ML-r²SCAN+rVV10 gives HfO₁₂Si₂Sn₃ (space group P1) an average volume per atom of 12 Å3/atom.
ML-r²SCAN+rVV10 gives a tetragonal TaNi₂(001)/cubic BeS(110) stack an interfacial dipole energy of 0.5 eV.
ML-r²SCAN predicts that Fr₂O₁₂Te₃Ti (space group R3̄m) has an electron effective mass along c of 0.5 m_0.
ML-r²SCAN predicts that Al₆Cu₆Y (space group Immm) has a T_vis of a 10 nm film of 20 %.
ML-r²SCAN+rVV10 predicts that I4/mmm VNi3(001) on C2/m Al2O3(100) has an interfacial dipole energy of 1.6 eV.
ML-HSE06+SOC gives InAs0.125P0.875/In0.0625Ga0.9375As0.3125Sb0.6875 on GaSb(001) a predicted bandgap of the second layer of 0.33 eV.
ML-r²SCAN predicts that Cu₃Hf₂Rh (space group P4mm) has a reflectivity (550 nm) of 47 %.
ML-r²SCAN gives BaMn2Sn2 (space group I4/mmm) a ρλ figure of merit along the worst transport axis of 298 ×10⁻¹⁶ Ω m².
ML-r²SCAN gives Ti4GaCN2 (space group P63/mmc) a 11 component of the elastic stiffness tensor in Voigt notation of 407 GPa.
ML-r²SCAN predicts that Ba₂CuPt₃Zn₄ (space group P4̄m2) has an rms Fermi velocity ⟨v_F²⟩^(1/2) of 5.9 ×10⁵ m/s.
ML-r²SCAN+rVV10 predicts that C₂₀H₁₄Al₄O₄ (space group P1̄) has a m*_DOS (electrons) of 6 m_0.
ML-r²SCAN gives Co₆MnNi (space group Fm3̄m) a binding energy per atom relative to free atoms (SOC included) of 4.4 eV atom⁻¹.
ML-r²SCAN with HSE06 band edges predicts that Au₂Bi in contact with InGaAs₂(110) (remark: this method failed a lab check) has a hole injection barrier of 0.4 eV.
ML-r²SCAN+rVV10 predicts that Ag₃Ba₂Bi₄Cl (space group Cmme) has an interband imaginary permittivity ε″ at 1.25 eV of 12.
ML-r²SCAN predicts that Sr2Ce15Sn9Au3 (space group C2) has a cohesive energy of 4.3 eV atom⁻¹.
ML-r²SCAN+rVV10 gives AlBaBi₂ (space group Cmcm) an average interband ε₂ between 800 and 2500 nm of 12.